Estimated by a model fitted to DFT

Within ML-predicted r2SCAN+rVV10, Ir3Ge7(100)/VN(100) is found to have a work of separation of 1.6 J/m². Within ML-predicted r2SCAN+rVV10, YNi2(100)/LiCl(100) (remark: this method failed a lab check: work of separation) is found to have a work of separation of 0.6 J/m². Within ML-predicted r2SCAN+rVV10, K(111)/Li(110) is found to have a work of separation of 0.4 J/m². Ce(001) deposited on PtSi(210) was studied in ML-predicted r2SCAN+rVV10 (remark: this method has passed no lab check, and failed one on pairs that react), where its work of separation equals 3.3 J/m². Within ML-predicted r2SCAN+rVV10, ThP(100)/tetragonal BaTiO3(100) (remark: this method failed a lab check: work of separation) is found to have a work of separation of 2.8 J/m². Within ML-predicted r2SCAN+rVV10, Fm-3m Co(110) on Pm-3m SrTiO3(110) (remark: this method failed a lab check: work of separation) is found to have a work of separation of 1.3 J/m². Within ML-predicted r2SCAN+rVV10, SmSF(001)/Cu3TaS4(100) is found to have a work of separation of 0.8 J/m². RuTe2(110)/NiF2(110) was studied in ML-predicted r2SCAN+rVV10, where its work of separation equals 0.6 J/m². Within ML-predicted r2SCAN+rVV10, CuPN2(100)/AcCl3(10-10) is found to have a work of separation of 0.6 J/m². Within ML-predicted r2SCAN+rVV10, LaSF(001)/InGaSb2(001) [zincblende (100)] is found to have a work of separation of 0.4 J/m². Within ML-predicted r2SCAN+rVV10, Cmcm TaB(010) on Fm-3m Au(111) is found to have a work of separation of 3.8 J/m². Al(100)/PbBr2(001) was studied in ML-predicted r2SCAN+rVV10 (remark: this method failed a lab check: work of separation), where its work of separation equals 0.4 J/m².